Estimates for ideal, clean interfaces

{"compound": "CoGa(110)/TiRu(111) stack", "method": "estimated r2SCAN+rVV10", "work of separation (WoS) [J m⁻²]": 3.8}
{"compound": "ZrIr3(100)/ZrAl3(001) stack", "method": "estimated r2SCAN+rVV10", "work of separation (WoS) [J m⁻²]": 7.06}
{"compound": "Nb4O5(100)/PtSe2(0001) stack", "method": "estimated r2SCAN+rVV10", "work of separation (WoS) [J m⁻²]": 1.63}
{"compound": "RhSi(100)/K2PtCl6(100) stack", "method": "estimated r2SCAN+rVV10", "remark": "this method failed a lab check: work of separation", "work of separation (WoS) [J m⁻²]": 0.44}
{"compound": "Fe3Al2Si4(021)/Cu3Au(100) stack", "method": "estimated r2SCAN+rVV10", "work of separation (WoS) [J m⁻²]": 3.43}
{"compound": "P-6m2 WN(0001) on F-43m CdSe(110)", "method": "estimated r2SCAN+rVV10", "remark": "this method failed a lab check: work of separation", "work of separation (WoS) [J m⁻²]": 2.14}
{"compound": "CaGa2As2(10-14)/Y2SiO5(11-1) stack", "method": "estimated r2SCAN+rVV10", "work of separation (WoS) [J m⁻²]": 1.25}
{"compound": "F-43m TiNiSn(110) on C2/m Ga2O3(100)", "method": "estimated r2SCAN+rVV10", "work of separation (WoS) [J m⁻²]": 1.29}